triclinic CrNa4O4 (space group No. 2), (100)-oriented surface | ML-r2SCAN+rVV10 | surface formation energy: 0.7 J/m^2
orthorhombic Rh2SiV5 (space group No. 71), (013)-oriented surface | ML-r²SCAN | surface formation energy: 2.6 J/m^2